# A fitted model's guesses for possibly hypothetical materials (not first-principles results)

Ta5W4Rh intermetallic in P4/mmm | ML-r²SCAN | C66: 77 GPa